# Properties predicted by machine learning for possibly hypothetical materials

Q: What does ML-r²SCAN give for Y3Ir in Cmcm?
A: The absorption of a small sphere in water (400 to 700 nm) is 19.1 μm²/μm³.

Q: What does ML-r²SCAN give for Pt$_{2}$HfO$_{6}$ in P4$_{2}$/mnm, tetragonal?
A: The vibrational free energy (298 K) is 47 meV/atom.

Task: estimate the ML-r²SCAN result for YIr2Zn2 in P4/nmm.
Answer: sunlight absorbed by an opaque piece 39.3 %

Q: What does ML-r2SCAN+rVV10 give for C$_{16}$H$_{20}$Ag$_{2}$MgCl$_{2}$O$_{22}$ in P$\bar{1}$, triclinic?
A: The elastic constant (C66) is 9.3 GPa.

Q: What does ML-r²SCAN give for RbRh$_{2}$As$_{2}$ in I4/mmm, tetragonal?
A: The interband ε2 (0.5 eV) is 6.3.

Task: estimate the ML-r²SCAN result for U2I2Al in P4/mbm.
Answer: elastic constant (C12) 19 GPa

Q: What does ML-r²SCAN give for LaHoV$_{2}$O$_{8}$ in I$\bar{4}$m2, tetragonal?
A: The widest phonon gap is 279 cm-1.

Q: What does ML-r²SCAN give for PbTiO$_{4}$ in Cmmm, orthorhombic (temp. 300 K)?
A: The lattice thermal conductivity (c) is 12.5 W/(m K).